Estimates, from a fitted model

Columns: ML-estimated high-frequency relative permittivity; ML-estimated fundamental gap [electron-volts]
DyTaTe$_4$, 12.7 0.30
SrTeRuO$_6$, 4.68 1.06
Ba$_{0.4}$Cu$_{0.6}$HfO$_3$, 4.51 2.46
Ga$_9$Bi$_2$As$_8$P$_3$, 13.1 0.88
K$_2$NbPtBr$_4$Cl$_5$, 3.66 1.80
chalcopyrite MgSiSb$_2$, 10.3 1.37
Mn$_2$GeSb$_3$Ir$_3$S$_{16}$, 9.9 1.28
BIr$_2$S$_7$Tl, 8.2 1.47
Mn$_2$MoF$_{10}$, 2.37 3.27
AgBS$_2$, 6.3 3.36
MnH4, 5.0 3.67
Ca$_2$Zn$_2$Fe$_{12}$O$_{22}$, 5.4 1.81
Cs$_5$Sn$_2$F$_9$, 2.46 5.30
NiScGaS$_4$, 6.9 1.28
GeP$_2$Se$_6$ [R3], 7.7 1.81
ZnBi2Te4, 22.1 0.37